Surrogate-model predictions

1. zinc-blende GaAs [F-43m], As on Ga's site next to P on Ga's site: estimated HSE06 (remark: shallow levels aren't counted) +1/0 level, VBM-referenced 0.85 eV
2. gallium nitride (GaN), pair made of a vanadium interstitial and the Ga vacancy: ML-HSE06 (remark: shallow levels aren't counted) (0/−) defect level above the top of the valence band 2.46 eV
3. bixbyite In2O3 [Ia-3], S at an O site paired with a W_In substitution: ML-HSE06 (remark: shallow levels aren't counted) +7/+5 level relative to the VBM 0.06 eV
4. litharge-type SnO, Cl interstitial beside a Be atom occupying a Sn site: surrogate HSE06 (remark: shallow levels aren't counted) (0/-1) level measured from the valence band maximum 0.4 eV
5. rock-salt MgO, Te_O substitution beside calcium replacing a magnesium atom: estimated HSE06 (remark: shallow levels aren't counted) transition level above valence band (+2/+1) 1.38 eV
6. diamond cubic Si [Fd-3m], S occupying one Si site with the Li_i defect as its nearest neighbour: ML-HSE06 (remark: shallow levels aren't counted) transition level above valence band (+1/0) 1.05 eV
7. monoclinic HfO2, Fe_Hf-Si_Hf complex: surrogate HSE06 (remark: shallow levels aren't counted) transition level above valence band (-3/-4) 5.46 eV
8. cubic BN, missing nitrogen atom beside substitutional niobium on the boron sublattice: ML-estimated HSE06 (remark: shallow levels aren't counted) ε(-1/-2) referenced to the valence band edge 5.4 eV
9. wurtzite ZnO, nearest-neighbour pair of substitutional Na on the Zn site and an extra N atom between lattice sites: ML-predicted HSE06 (remark: shallow levels aren't counted) ε(0/-1) referenced to the valence band edge 1.74 eV
10. ceria (CeO2) [Fm-3m], first-neighbour pair formed by substitutional C on the Ce site and a vacancy left by a missing O atom: ML-predicted HSE06 (remark: shallow levels aren't counted) location of ε(0/-1) above the valence band edge 2.93 eV
11. 4H-SiC [P63mc], single Na interstitial directly beside the Cr_i defect: ML-estimated HSE06 (remark: shallow levels aren't counted) transition level above valence band (+1/0) 2.5 eV
12. anatase TiO2, Nb_Ti-C_i complex: ML-estimated HSE06 (remark: shallow levels aren't counted) +3/+2 level, VBM-referenced 3.26 eV
13. wurtzite AlN, 1NN complex of an interstitial C atom with the Te_N substitutional defect: ML-estimated HSE06 (remark: shallow levels aren't counted) position of the +2/+1 level above the VBM 1.68 eV
14. diamond, Bi substituting for C with one C atom in an interstitial position as its nearest neighbour: estimated HSE06 (remark: shallow levels aren't counted) transition level above valence band (-1/-2) 5.19 eV
15. α-quartz SiO2, one S atom in place of a host O atom directly beside a single Te atom replacing O: surrogate HSE06 (remark: shallow levels aren't counted) thermodynamic charge transition level (+3/+2) from the valence band 0.08 eV
16. β-Ga2O3, single Si atom replacing Ga in the first coordination shell of one As atom in place of a host O atom: estimated HSE06 (remark: shallow levels aren't counted) transition level above valence band (+1/0) 2.14 eV